Surrogate-model predictions

Formula	Symmetry	Case	Method	Remark	Result
diamond cubic Si	Fd-3m	complex of palladium in place of one silicon atom and a chromium interstitial	estimated HSE06	-	pair binding energy for a Fermi level at the valence band's top 0.45 eV
theta-Al2O3	C2/m	lithium in place of one aluminum atom next to magnesium on the aluminum site	ML-estimated HSE06	shallow levels aren't counted	thermodynamic charge transition level (0/-1) from the valence band 1.05 eV
wurtzite GaN	P63mc	complex of As replacing a N atom and a Mn_i interstitial	surrogate HSE06	-	binding energy (positive if they attract) (As_N(0) + Mn_i(+2) → As_N–Mn_i(+2)) 0.35 eV
beta-Ga2O3	-	Y_Ga-Li_i pair	surrogate HSE06	-	binding energy of the pair in charge state +1 0.07 eV
4H-SiC	P63mc	Mg_Si-Si_C pair	estimated HSE06	shallow levels aren't counted	transition level for +5/+3 relative to the VBM 0.1 eV
monoclinic ZrO2	-	complex of a Ca atom occupying a Zr site and the Zr vacancy	ML-predicted HSE06	shallow levels aren't counted	0/-2 level, VBM-referenced 1.53 eV
bixbyite In2O3	-	defect pair of the vanadium interstitial and F incorporated on the O sublattice	ML-predicted DFT-HSE06	-	pairing energy (positive = bound) for Fermi level at the conduction band minimum -0.29 eV
zinc-blende ZnS	-	Pt(i) in charge state +2	ML-estimated r2SCAN	-	activation energy for migration 0.93 eV
SnO2	P42/mnm	interstitially diffusing Fe [+2], rutile	estimated r2SCAN	-	activation energy for migration 0.55 eV
m-HfO2	-	Br in place of one O atom paired with Mg on the Hf site	ML-predicted HSE06	-	pair binding energy at total charge +1 1.97 eV
zinc-blende GaAs	-	Be on Ga's site next to I on As's site	ML-HSE06	-	complex binding energy with E_F at the valence band's top 0.85 eV
wurtzite BeO	-	Sc-on-Be substitution and I on the O sublattice on neighbouring sites	ML-HSE06	-	fixed-charge binding energy (q = -1) 2.52 eV